Surrogate-model predictions

We ran ML-predicted HSE06 on Cr at an interstitial site and C on the O sublattice side by side in monoclinic HfO2 and found that its pair binding energy at total charge +2 is 1.93 eV.

We ran ML-HSE06 hybrid DFT on phosphorus at the carbon position paired with vanadium at the carbon position in 3C-silicon carbide (space group F-43m) and found that its binding energy (positive if they attract) (Fermi level at mid-gap) is -0.31 eV.